Machine-learning estimates (not calculations)

Calculations on non-crystalline Ag₃₄Se₅₆Te₁₀ with ML-r2SCAN (remark: a learned potential made the glass) yield a dielectric constant κ (static) of 23.8.